ML-r²SCAN+rVV10 gives ScAl3BrO4F3 (Cm) a constant-volume specific heat capacity at 298 K of 0.67 J g⁻¹ K⁻¹.
ML-r²SCAN gives Mn₂Si₁₀H₁₀ (P6₄22, no. 181) a constant-volume specific heat capacity at 298 K of 0.84 J g⁻¹ K⁻¹.